Estimated by a model fitted to DFT

Cu at an interstitial site next to W on the Hf site in hafnium(IV) oxide [#29] was studied in ML-HSE06, where its complex binding energy (E_F at midgap, > 0 is attractive) equals 0.33 eV. W on the Al site next to Ga on the Al site in θ-aluminum(III) oxide was studied in surrogate HSE06, where its complex binding energy (E_F at the CBM, > 0 is attractive) equals 0.05 eV. Within ML-predicted HSE06, La on the Ga site next to Cd on the Ga site in wurtzite gallium mononitride [#186] is found to have a complex binding energy (Cd_{Ga}^{×} + La_{Ga}^{×} → (Cd_{Ga}–La_{Ga})^{×}, > 0 is attractive) of 0.33 eV.